Crystal	Space group	Case	Functional	Remark	Result
LiBC	F-43m	interstitial Li, in the growth that favours it most	ML-r²SCAN with HSE06 band edges	further charges may be stable	formation energy with Fermi level in mid gap 2.79 eV
ordered Ba0.5Ca0.5CO3	P21/m, monoclinic	Dy(Ca), in the growth that favours it most	ML-r²SCAN with HSE06 band edges	further charges may be stable	formation energy with Fermi level in mid gap 0.65 eV
Ba3AgTa2O9	C2/m	interstitial Ba	an ML model of the study of a defect (r²SCAN, against HSE06's band edges, with one trapped carrier's self-interaction removed)	further charges may be stable	defect's formation energy in mid-gap, under the growth that favours it 5.85 eV
ordered K0.5Li0.5AlO2	P-6m2, hexagonal	V(O), in the growth that favours it most	ML-r²SCAN with HSE06 band edges	further charges may be stable	formation energy with Fermi level in mid gap 1.48 eV